Surrogate-model predictions (not first-principles results)

| crystal | method | remark | n-type Schottky barrier [eV] |
|---|---|---|---|
| AlGaN$_{2}$ (0001) contacted by ZrSi | ML-r2SCAN with HSE06 band edges | this method failed a lab check | 1.42 |
| Ge (110) contacted by NbIr | ML-r2SCAN with HSE06 band edges | this method failed a lab check | 0.53 |
| CdS (0001) contacted by WGe$_{2}$ | ML-r2SCAN with HSE06 band edges | this method failed a lab check | 0.24 |
| Nb3Ir on ZnO(000-1) | ML-r2SCAN with HSE06 band edges | this method failed a lab check | 0.21 |
| In$_{2}$AsP (110) contacted by Zr$_{2}$Si | ML-r2SCAN with HSE06 band edges | this method failed a lab check | -0.08 |
| AlN (10$\bar{1}$0) contacted by Zr$_{5}$Te$_{4}$ | ML-r2SCAN with HSE06 band edges | this method failed a lab check | 2.35 |
| Si (110) contacted by HfRu, with segregated Pt | ML-r2SCAN with HSE06 band edges | this method failed a lab check | 0.56 |
| Cd$_{2}$SeTe (001) contacted by HfN | ML-r2SCAN with HSE06 band edges | this method failed a lab check | 0.02 |
| Ge (110) contacted by HfN | ML-r2SCAN with HSE06 band edges | this method failed a lab check | 0.67 |
| InAlAs$_{2}$ (001) contacted by ScCu | ML-r2SCAN with HSE06 band edges | this method failed a lab check | 0.26 |
| Si (111) contacted by TiH$_{2}$ | ML-r2SCAN with HSE06 band edges | this method failed a lab check | 0.29 |
| O-terminated diamond (111) contacted by NiGe | ML-r2SCAN with HSE06 band edges | this method failed a lab check | 4.05 |